H5As3O10 [#2] was studied in ML-r²SCAN+rVV10 (remark: without LO-TO splitting), where its maximum zone-center phonon frequency (no LO-TO splitting) equals 3622 cm⁻¹.